Output of a DFT surrogate for known or invented materials (not first-principles results).

LiGaAl4S8 (space group F-43m) was studied in ML-r²SCAN, where its formation energy equals -1.22 eV/atom.

ScNi3 (space group Pm-3m) was studied in ML-r²SCAN, where its plasma frequency equals 4.08 eV.

K2TaO3F (space group I4mm) was studied in ML-r²SCAN, where its hole mass equals 1.62 m_e.

Within ML-r2SCAN+rVV10, an AgMg (110) coating on MgWO4 (−111) (wolframite structure) (remark: this method failed a lab check) is found to have a work of separation of 0.99 J/m².

a Zn (0001) coating on MoSi-ended Mo3Si (001) (A15 structure) was studied in ML-r2SCAN+rVV10 (remark: this method failed a lab check), where its work of separation equals 2.59 J/m².

Within ML-r2SCAN+rVV10 with HSE06 band edges, a Rh (001) coating on Al2O3 (01−12) (corundum structure) is found to have an electron barrier of 4.49 eV.

Pnma PbCl2(001) on P63/mmc MoSe2(0001) was studied in ML-r2SCAN+rVV10 with HSE06 band edges, where its valence offset (film less substrate) equals -1.83 eV.

The (001) facet of P2Cr2O11 (space group C2/m) was studied in ML-r2SCAN+U, where its ionization energy equals 8.71 eV.

HfB22N22 (space group P-1) was studied in ML-r2SCAN+rVV10, where its formation energy equals -1.32 eV/atom.

InGa2F9 (space group P321) was studied in ML-r²SCAN, where its hole mass equals 8.3 m_e.

Fe4Al2InSi (space group Pmma) was studied in ML-r²SCAN, where its formation energy equals -0.11 eV/atom.

HgZnSi2Sb4 (space group I-4) was studied in ML-HSE06 with spin-orbit coupling, where its predicted band gap equals 0.56 eV.

K2Rb4Mg3Br2Cl4F6 (space group C2/m) was studied in ML-r2SCAN+U, where its hole mass equals 4.4 m_e.

Within ML-r2SCAN+rVV10, monolayer TiS3 on VN(100) is found to have a unrelaxed work of separation of 0.79 J/m².

Within ML-r²SCAN, the Ge_Ni + Ni_Ge antisite pair in SrNi2Ge2 (space group I4/mmm) (charge: 0) is found to have an energy to exchange two nearby atoms of 1.75 eV.

Within ML-r²SCAN, the (31-2) facet of Ta2Ag3 (space group C2/m) is found to have a surface energy of 1.45 J/m2.